# Approximate values from a learned model (not calculations)

Crystal; Symmetry; Functional; Magnetic energy difference ΔE = E_other − EFM (lowest-energy other order) [meV per magnetic atom]
LuCrO3; Pnma; ML-r2SCAN+U; -20
La24Al7RuO48; Cm; ML-GGA-PBEsol; 0